Estimated by a model fitted to DFT

We ran ML-predicted r2SCAN+rVV10 on the tetragonal TiAlN$_2$(001) [rock salt (100)]/orthorhombic AlO$_2$H(100) interface (remark: this method failed a lab check: work of separation) and found that its work of separation is 1.21 J/m².
When the cubic BaO(100)/cubic MgAl$_2$O$_4$(100) interface is calculated with ML-predicted r2SCAN+rVV10, the work of separation is 1.86 J/m².
When the cubic LaPb$_3$(111)/trigonal NiTe$_2$(0001) interface is calculated with ML-predicted r2SCAN+rVV10, the work of separation is 0.94 J/m².
We ran ML-predicted r2SCAN+rVV10 on the Ga$_2$O$_3$(11−20) (corundum type)–Tl(0001) interface (remark: this method failed a lab check: a work of adhesion's change between two substrates) and found that its work of separation is 0.67 J/m².
We ran ML-predicted r2SCAN+rVV10 on the X1 oxyorthosilicate-structured La$_2$SiO$_5$(100)–Ir(111) interface (remark: this method failed a lab check: a work of adhesion's change between two substrates) and found that its work of separation is 1.09 J/m².
We ran ML-predicted r2SCAN+rVV10 on the delafossite PtCoO$_2$(0001)/D03 Fe$_3$Al(100) interface and found that its work of separation is 5.91 J/m².
When Fm-3m Fe3Si(111) on Pm-3m Ca3SnO(110) is calculated with ML-predicted r2SCAN+rVV10 (remark: this method failed a lab check: work of separation), the work of separation is 1.66 J/m².
We ran ML-predicted r2SCAN+rVV10 on the tetragonal Mo$_2$B(001)/rhombohedral NaLuS$_2$(10-14) interface (remark: this method failed a lab check: work of separation) and found that its work of separation is 1.51 J/m².
We ran ML-predicted r2SCAN+rVV10 on the hexagonal Be(0001)/hexagonal WS$_2$(0001) interface (remark: this method failed a lab check: work of separation) and found that its work of separation is 0.25 J/m².
We ran ML-predicted r2SCAN+rVV10 on the TiSi$_2$(021) (Cmcm)/trigonal Pr$_2$O$_3$(0001) interface (remark: this method failed a lab check: work of separation) and found that its work of separation is 1.22 J/m².
When the cubic Ca(111)/orthorhombic Ti$_9$Se$_2$(100) interface is calculated with ML-predicted r2SCAN+rVV10, the work of separation is 1.83 J/m².
We ran ML-predicted r2SCAN+rVV10 on the tetragonal CdSnP$_2$(110)/rhombohedral KSmS$_2$(10-14) interface and found that its work of separation is 0.55 J/m².